Surrogate-model predictions for real and hypothetical materials:

With ML-r²SCAN, we obtain for a-SiO2/(Ba,In)Ox/a-HfO2 (Ba:In = 50:50 in the interlayer) (remark: a learned potential made the glass; this method failed a lab check; the HfO2 is largely crystalline) a threshold-voltage change (ΔVTH) of -0.909 V.
Calculations on amorphous SiO2/HfO2 with an oxide layer of 50% Ba and 50% W, at 3.6×10¹⁴ cations/cm² with ML-r²SCAN (remark: a learned potential made the glass; this method failed a lab check; the HfO2 is largely crystalline) yield a threshold-voltage change (ΔVTH) of -0.815 V.
With ML-r²SCAN, we obtain for a-SiO2/(Sn,Sc)Ox/a-HfO2 (Sn:Sc = 50:50 in the interlayer) (remark: a learned potential made the glass; this method failed a lab check; the HfO2 is largely crystalline) a threshold-voltage change (ΔVTH) of -0.101 V.
Calculations on amorphous SiO2/HfO2 with an oxide layer of 50% Dy and 50% Tl, at 10.9×10¹⁴ cations/cm² with ML-r²SCAN (remark: a learned potential made the glass; this method failed a lab check; the HfO2 is largely crystalline) yield a threshold-voltage change (ΔVTH) of -0.795 V.
Calculations on a-SiO2/(Al,Ta)Ox/a-HfO2 (Al:Ta = 75:25 in the interlayer) with ML-r²SCAN (remark: a learned potential made the glass; this method failed a lab check; the HfO2 is largely crystalline) yield a threshold-voltage change (ΔVTH) of 0.147 V.
With ML-r²SCAN, we obtain for a-SiO2/(Ce,Te)Ox/a-HfO2 (Ce:Te = 75:25 in the interlayer) (remark: a learned potential made the glass; this method failed a lab check; the HfO2 is largely crystalline) a threshold-voltage change (ΔVTH) of -0.560 V.
With ML-r²SCAN, we obtain for a-SiO2/(Ge,Ra)Ox/a-HfO2 (Ge:Ra = 50:50 in the interlayer) (remark: a learned potential made the glass; this method failed a lab check; the HfO2 is largely crystalline) a threshold-voltage change (ΔVTH) of -0.783 V.
Calculations on a-SiO2/(Cs,Ta)Ox/a-HfO2 (Cs:Ta = 50:50 in the interlayer) with ML-r²SCAN (remark: a learned potential made the glass; this method failed a lab check; the HfO2 is largely crystalline) yield a threshold-voltage change (ΔVTH) of -1.194 V.
With ML-r²SCAN, we obtain for a-SiO2/(Ta,Cs)Ox/a-HfO2 (Ta:Cs = 75:25 in the interlayer) (remark: a learned potential made the glass; this method failed a lab check; the HfO2 is largely crystalline) a threshold-voltage change (ΔVTH) of -0.804 V.
With ML-r²SCAN, we obtain for amorphous SiO2/HfO2 with an oxide layer of 75% Ba and 25% Sn (remark: a learned potential made the glass; this method failed a lab check; the HfO2 is largely crystalline) a threshold-voltage change (ΔVTH) of -1.099 V.
Calculations on the amorphous SiO2/HfO2 interface with 10.9×10¹⁴ cations per cm² (50% Pm, 50% Sr) added as an oxide layer with ML-r²SCAN (remark: a learned potential made the glass; this method failed a lab check; the HfO2 is largely crystalline) yield a threshold-voltage change (ΔVTH) of -0.912 V.
Calculations on the amorphous SiO2/HfO2 interface with 3.6×10¹⁴ cations per cm² (50% Ta, 50% Nb) added as an oxide layer with ML-r²SCAN (remark: a learned potential made the glass; this method failed a lab check; the HfO2 is largely crystalline) yield a threshold-voltage change (ΔVTH) of -0.222 V.